These notes report only estimates from a machine-learned model of what the named methods would give, not calculations or measurements. Some random noise has been added.

In the estimated r2SCAN meta-GGA description of an overlayer of Ni(001) on LiTaO3(11-20) with nitrogen impurities at 4.9e14 cm⁻² at the buried interface (remark: not checked against measurements), the work of adhesion (energy per area to part the interface into relaxed surfaces, leaving the impurity where the energy is lower) is 0.8 J/m².
[estimated r2SCAN meta-GGA] The separation energy per unit area (after relaxation, impurity kept on the side that minimizes the energy) for Pt(111) deposited over a sheet density of 1.4e15 fluorine atoms per cm² on Nb2O5(111) (remark: not checked against measurements) is 0.48 J/m².
Based on estimated r2SCAN+rVV10, the relaxed film-substrate work of separation for the interface between TiN(001) and NiSi2(110) containing an amount of boron equivalent to 0.39 ML (remark: this method has passed no lab check, and failed one on pairs that react) is estimated at about 2.7 J/m².
In the case of Ir(111) deposited over 2.6e14 atoms/cm² of fluorine on RuO2(110) (remark: this method has passed no lab check, and failed one on pairs that react), the relaxed separation work (lower of the values for leaving the impurity on the film or on the substrate) from estimated r2SCAN+rVV10 is about 1.8 J/m².
Estimated relaxed work of adhesion for the Ti(0001)/HfC(001) junction incorporating 3.7e14 hydrogen atoms per square centimetre (remark: this method has passed no lab check, and failed one on pairs that react) (estimated r2SCAN+rVV10): about 3.0 J/m².
For the Pt(111)-on-Pt-terminated PtCoO2(0001) interface carrying 12.5 atoms of chromium per square nanometre (remark: not checked against measurements), estimated r2SCAN meta-GGA gives the relaxed work of separation (impurity left on the energetically preferred surface) as 4.86 J/m².
When Sn(100)/SnO(001) with 12.4 atoms/nm² of silicon between film and substrate (remark: not checked against measurements) is treated with estimated r2SCAN meta-GGA, the relaxed work of separation (impurity left on the energetically preferred surface) is about 0.2 J/m².
